Estimates, from a fitted model

For each compound: ML-estimated electron work function [eV]; ML-estimated formation enthalpy [eV/atom]; ML-estimated thermal conductivity [W/m·K]; ML-estimated atomic volume [Å³/atom]; ML-estimated highest optical mode frequency [cm⁻¹]
La0.9Sr0.1B6 2.64 -0.53 80 10.32 1185
S30H18 4.83 -0.04 2.23 17.81 2260
LuFe0.98Mn0.02O3 4.55 -2.84 5.1 11.09 651
FePS2 5.24 -0.48 7.6 15.81 497
LaAg0.97Sb2Au0.03 4.16 -0.79 22.8 26.2 152
HgGa4Sb0.2As3.8S 4.78 -0.38 2.44 23.2 340
La0.6Sr2.4Mn2O7 4.42 -2.77 2.14 12.42 684
YB 3.05 -0.55 30.0 17.42 681
TiC0.388Ge0.582 4.13 -0.83 28.1 13.71 608
GdAl0.61Si1.39 3.83 -0.66 14.3 19.86 396
hexagonal Cs0.15ScTl0.85Se2 (P63/mmc) 3.61 -1.43 1.01 26.3 261
C0.98N0.02 4.76 0.01 457 7.32 1551
C0.9Sr0.1H5N2SnBr3 4.93 -0.46 1.01 17.68 2953
Nb2GeTe4 4.48 -0.55 1.42 26.1 272
Si2Au 5.03 -0.03 16.2 17.73 435
Mn0.05Yb0.95 2.70 -0.02 1.26 38.6 135